Machine-learning estimates, not calculations

compound	symmetry	system	method	remark	result
AlN	-	Mn substitutional on Al neighboring an Y substitutional on Al (Mn_Al–Y_Al)	ML-predicted HSE	-	E_bind (positive if bound) for Mn_Al⁰ + Y_Al⁰ -> (Mn_Al–Y_Al)⁰ 0.21 eV
zincblende SiC	-	Cl substitutional on C neighboring a Sc substitutional on C (Cl_C–Sc_C)	estimated HSE	-	E_bind (positive if bound) for Fermi level at the conduction band minimum 0.9 eV
polar orthorhombic HfO₂	-	Re diffusing interstitially, +1 charge state	surrogate r²SCAN	-	migration barrier 2.69 eV
β-Ga2O3	C2/m	Cd on Ga's site next to S on O's site	ML-estimated HSE	-	E_bind (positive if bound) for Fermi level in the middle of the gap 0.09 eV
α-Al₂O₃	R-3c	interstitial F atom neighboring an interstitial Ni atom (Fᵢ–Niᵢ)	ML-estimated HSE	-	E_bind (positive if bound) for Fermi level at the valence band maximum -0.25 eV
monoclinic ZrO2	P21/c	Hf on Zr's site next to Zn on Zr's site	ML-HSE	-	E_bind (positive if bound) for Hf_Zr⁰ + Zn_Zr⁰ -> (Hf_Zr–Zn_Zr)⁰ 0.07 eV
rutile SnO₂	P4₂/mnm	C substitutional on O neighboring a Zr substitutional on Sn (C_O–Zr_Sn)	estimated HSE	shallow levels aren't counted	transition level ε(2+/1-) measured from the VBM 2.7 eV
ZnO	-	Ti diffusing interstitially, +4 charge state	ML-r²SCAN	-	migration barrier 1.5 eV
tetragonal SnO	-	Co diffusing interstitially, neutral	ML-HSE	-	migration barrier 0.49 eV
bixbyite In₂O₃	Ia-3	Mg substitutional on In neighboring an interstitial Mn atom (Mg_In–Mnᵢ)	ML-estimated HSE	shallow levels aren't counted	transition level ε(2+/1+) measured down from the CBM 0.73 eV
beta-Si₃N₄	-	Mn substitutional on Si neighboring antisite Si on the N sublattice (Mn_Si–Si_N)	surrogate HSE	shallow levels aren't counted	transition level ε(2+/1+) measured from the VBM 1.11 eV
alpha-quartz SiO2	P3221	interstitial N next to interstitial O	ML-HSE	-	E_bind (positive if bound) for Fermi level in the middle of the gap 2.68 eV
wurtzite GaN	P63mc	Ta on Ga's site next to interstitial vanadium (V, which isn't a vacancy)	ML-HSE	-	E_bind (positive if bound) for Ta_Ga²⁺ + vanadiumᵢ²⁺ -> (Ta_Ga–vanadiumᵢ)⁴⁺ -1.45 eV
hexagonal GeO₂	-	Hf substitutional on Ge neighboring an interstitial Be atom (Hf_Ge–Beᵢ)	estimated HSE	-	E_bind (positive if bound) for Fermi level in the middle of the gap 0.31 eV
2H-WSe₂	P6₃/mmc	Ca substitutional on W neighboring a Cu substitutional on W (Ca_W–Cu_W)	ML-predicted HSE	-	E_bind (positive if bound) for Fermi level at the valence band maximum 1.28 eV
InGaZnO₄	P2/m	Mg substitutional on Ga neighboring a Sn substitutional on Ga (Mg_Ga–Sn_Ga), long-range-ordered alloy	ML-estimated HSE	-	E_bind (positive if bound) for Mg_Ga¹⁻ + Sn_Ga¹⁺ -> (Mg_Ga–Sn_Ga)⁰ 0.45 eV
diamond-cubic Ge	Fd-3m	Mg on Ge's site next to interstitial N	ML-estimated HSE	-	E_bind (positive if bound) for neutral pair from neutral constituents 1.54 eV
ZnSe	-	diffusion of Se-site F via Se vacancies, +3 charge state	ML-predicted HSE	-	migration barrier 1.49 eV
hexagonal BN	-	diffusion of N-site I via N vacancies, -1 charge state	ML-r²SCAN	-	migration barrier 5.66 eV
TiO2	P42/mnm	I migration by the interstitial mechanism, rutile, charge +1	ML-predicted r²SCAN	-	migration barrier 1.09 eV
HfZrO₄	Pc	Hf-site vacancy neighboring a Zr-site vacancy (V_Hf–V_Zr), long-range-ordered alloy	surrogate HSE	shallow levels aren't counted	transition level ε(4-/6-) measured from the VBM 2.47 eV
rhombohedral LaAlO3	R-3c	Cu on Al's site next to Sc on Al's site	surrogate HSE	shallow levels aren't counted	transition level ε(1-/2-) measured down from the CBM 2.44 eV
zinc-blende SiGe	F-43m	vacancy of Si next to interstitial Mn, an ordered alloy	ML-estimated HSE	-	E_bind (positive if bound) for Fermi level at the valence band maximum 1.54 eV